{"compound": "La2O3", "space_group": "R-3c", "system": "(01-12) surface", "method": "ML-r2SCAN meta-GGA", "E_vac − E_VBM [eV]": 4.1}
{"compound": "YZnAgSn2", "space_group": "P4/nmm", "method": "ML-r2SCAN meta-GGA", "plasma energy ħω_p [eV]": 3.9}
{"compound": "Y5PdSb4", "space_group": "I4/m, #87", "system": "(310) surface plane", "method": "ML-r2SCAN meta-GGA", "electron work function [eV]": 3.8}
{"compound": "amorphous Si55Mg45 oxynitride with 26% N", "method": "an ML model of a learned potential", "density (d) [g/cm3]": 2.7}
{"compound": "Al6FeCo2O13", "space_group": "P212121, #19", "method": "ML-G0W0 with spin-orbit coupling", "predicted E_gap [eV]": 2.8}
{"compound": "Zr2Ge3Si3", "space_group": "Pmmm, #47", "system": "(001) surface plane", "method": "ML-r2SCAN meta-GGA", "specific surface energy [J/m²]": 0.9}
{"compound": "Al2SiO5", "space_group": "Pnma", "system": "Ga on Al's site", "method": "ML-r2SCAN with HSE06 band edges", "remark": "further charges may be stable", "acceptor ionization energy (0/−1) [eV]": 6.4}
{"compound": "Na2HgGeTeO3", "space_group": "P-1, #2", "method": "ML-r2SCAN meta-GGA", "ion-clamped dielectric constant (r²SCAN)": 4.5}
{"compound": "amorphous SiO2/HfO2 with an oxide layer of 75% V and 25% In", "method": "ML-r2SCAN meta-GGA", "remark": "a learned potential made the glass; this method failed a lab check; the HfO2 is largely crystalline", "ΔV_th [V]": -0.18}
{"compound": "tetragonal SrNb4O6(001) on a cubic Co(100) substrate", "method": "ML-r2SCAN+rVV10", "remark": "this method failed a lab check", "work of separation [J/m²]": 1.9}
{"compound": "Sr3MgSc5Zn51", "space_group": "Pm, #6", "method": "ML-r2SCAN meta-GGA", "ρ(300 K) [micro-ohm cm]": 36}
{"compound": "La2Y12Mg3Sn3O30", "space_group": "I-4, #82", "method": "ML-r2SCAN, with HSE06's ε∞", "ε_s": 18}
{"compound": "Zr4MnBi", "space_group": "Pnma, #62", "system": "(112) surface plane", "method": "ML-r2SCAN meta-GGA", "specific surface energy [J/m²]": 1.4}
{"compound": "cubic KF(100) on a tetragonal Ba2ZnN2(101) substrate, fit 3", "method": "ML-r2SCAN+rVV10", "remark": "this method failed a lab check", "work of separation [J/m²]": 0.5}
{"compound": "non-crystalline Si0.54Ti0.46O2", "method": "ML-r2SCAN meta-GGA", "remark": "a learned potential made the glass", "E_form [eV/atom]": -2.9}
{"compound": "cubic Nb(110) on a cubic MgS(100) substrate", "method": "ML-r2SCAN+rVV10", "remark": "this method failed a lab check", "work of separation [J/m²]": 1.4}
{"compound": "LaAlO3(10−10) (rhombohedral perovskite structure) covered by Ir(111)", "method": "ML-r2SCAN+rVV10", "remark": "this method failed a lab check", "work of separation [J/m²]": 1.1}
{"compound": "amorphous Zr66Si34 oxynitride with 32% N", "method": "ML-r2SCAN with HSE06's shift", "remark": "a learned potential made the glass; this method failed a lab check", "predicted E_g (Tauc) [eV]": 3.7}
{"compound": "amorphous Ga44Sb31Ni25 oxide", "method": "ML-r2SCAN+rVV10", "remark": "a learned potential made the glass", "modulus of elasticity in tension [GPa]": 109}
{"compound": "Ca-ended CaSnO3(010) (orthorhombic perovskite structure) covered by In(101)", "method": "ML-r2SCAN+rVV10 with HSE06 band edges", "Schottky barrier Φ_n [eV]": 0.4}
{"compound": "Li4ZrO4", "space_group": "P42/n, #86", "system": "(110) surface plane", "method": "ML-r2SCAN+rVV10", "specific surface energy [J/m²]": 0.7}
{"compound": "Li2HfTeO6", "space_group": "Pnn2, #34", "method": "ML-HSE06 hybrid DFT", "high-frequency dielectric constant": 3.5}
{"compound": "Ba2VO4", "space_group": "Pnma, #62", "method": "ML-r2SCAN+rVV10 and HSE06", "ε_s": 17}
{"compound": "NaAlTi2O6", "space_group": "R3, #146", "system": "neutral Va_O, under oxygen-rich conditions", "method": "ML-r2SCAN meta-GGA", "ΔE_f [eV]": 6.1}
{"compound": "Cs4Zn3CoO10", "space_group": "Cmcm, #63", "method": "ML-r2SCAN meta-GGA", "high-frequency dielectric constant": 3.9}
{"compound": "DyNiGePt2", "space_group": "Imm2", "method": "ML-r2SCAN meta-GGA", "plasma energy ħω_p [eV]": 4.0}
{"compound": "Mn2Co3Si", "space_group": "P63/mmc, #194", "system": "(21-30) surface plane", "method": "ML-r2SCAN meta-GGA", "electron work function [eV]": 4.1}
{"compound": "CdGaSi3P", "space_group": "F222, #22", "method": "ML-r2SCAN+rVV10", "α_V/3 at 300 K [10⁻⁶/K]": 6}
{"compound": "ZnCo2GaO6", "space_group": "P1, #1", "method": "ML-r2SCAN+U", "conduction-band effective mass [m₀]": 5}
{"compound": "Fm-3m Ac(100) on Fm-3m Ni(111)", "method": "ML-r2SCAN+rVV10", "remark": "this method failed a lab check", "work of separation [J/m²]": 2.7}
{"compound": "film of InNb on a-ZrO2", "method": "ML-r2SCAN meta-GGA", "remark": "a learned potential made the glass", "unrelaxed work of separation [J/m²]": 0.7}
{"compound": "Ba6Mg3Br4Cl2O6", "space_group": "P-1, #2", "method": "ML-r2SCAN meta-GGA", "predicted E_gap [eV]": 4.1}